Properties predicted by machine learning (not calculations):

[ML-r2SCAN+rVV10] amorphous Si62Ni22P16 oxide (remark: a learned potential made the glass): E_form = -2.68 eV/atom